According to ML-HSE06, Ag1 P2 S6 Tm1 (space group P-31c) has an optical dielectric constant of 5.28.

According to ML-r²SCAN, mercury cadmium selenide (HgCd2Se3) (space group P-1) has a modulus of rigidity of 12.7 GPa.

At the ML-r²SCAN with HSE06's shift level, gallium-silicon-tellurium glass (39 at.% Ga, 38 at.% Si and 23 at.% Te) (remark: a learned potential made the glass; this method failed a lab check) shows a predicted Tauc-plot optical bandgap of 0.83 eV.

According to ML-r²SCAN, LaBiIrO6 (space group P-31c) has an electron effective mass m* of 3.1 m_e.

According to ML-r²SCAN+rVV10 with HSE06 band edges, MgCN2 (01-12) grown on SrZnF4 (001) has a valence band offset (MgCN2 relative to SrZnF4) of 3.96 eV.

At the ML-RPBE level, the (112) surface of RuIr2Cu (space group P4/mmm) shows a N adsorption energy (RPBE) of -0.40 eV.

At the ML-r²SCAN level, the (100) surface of RbAuAl3 intermetallic (space group I4mm) shows a surface formation energy of 0.59 J m⁻².

At the ML-r²SCAN+rVV10 with HSE06 band edges level, TaC (100) on Bi2Te2Se (0001) (remark: this method failed a lab check) shows an n-type Schottky barrier of -0.95 eV.

According to ML-r²SCAN, a-HfO2 with a largely disordered AuTi overlayer, with 7 interfacial O atoms per nm² (remark: a learned potential made the glass; this method failed a lab check) has an effective metal work function of 4.20 eV.

According to ML-r²SCAN+rVV10, bilayer TiVTe4 (remark: this method failed a lab check) has an ideal work of separation of 0.362 J m⁻².

At the ML-r²SCAN+rVV10 level, sodium nickel scandium telluride (Na3Ni4Sc3Te14) (space group R3m) shows a bulk modulus B of 38.1 GPa.

According to ML-r²SCAN, MgAg9Zn2 intermetallic (space group P4/mmm) has a modulus of rigidity of 26.0 GPa.